All values below are estimates from a machine-learned model of what the named method would give, not calculations or measurements. Some random noise has been added.

The estimated HSE06 functional places the binding energy of the added interstitial for interstitial Na held at a vacancy whose nearest neighbours include one Ge in Si (remark: all defects neutral) at about 2.5 eV.
The best-site segregation energy that estimated r2SCAN assigns to the Zn interstitial at the Al/Si(110) interface (remark: an idealized interface) is -2.4 eV.
With the estimated r2SCAN functional, the solute segregation energy (energy with the dopant at its preferred interface site less that with it in the semiconductor) for the Li_i defect at the buried interface of Pb-covered Si(001) (remark: an idealized interface) works out to about -0.55 eV.
The estimated HSE06 result for the defect-pair binding energy of a defect pair in AlAs (F-43m) with one O atom in an interstitial position next to Bi substituting for As (remark: all defects neutral) is about 0.4 eV.
In estimated r2SCAN, the relaxed work of separation (cost per unit area of detaching the film, with the impurity on the more favourable face) associated with W(110) bonded to C-ended ζ-Fe2N-type W2C(110) with 7.5 atoms/nm² of S in between (remark: not checked against measurements) is about 0.7 J/m2.
The estimated HSE06 data give the defect-defect binding energy for a single Nb atom replacing Si adjacent to Cu on the Ge sublattice in SiGe, ordered as zinc blende (the real alloy is random) (remark: all defects neutral) as about 1.98 eV.
Density functional theory with estimated HSE06 puts the neutral-pair binding energy (positive when the pair is more stable than its separate neutral parts) for S at an interstitial site and substitutional Ag on neighbouring sites in silicon at 1.3 eV.
